A fitted model's guesses for materials that may not exist:

| Formula | Symmetry | Theory | ε∞ |
|---|---|---|---|
| CrVPtO₆ | P4₂nm, No. 102 | ML-r²SCAN+U and HSE06 | 9.4 |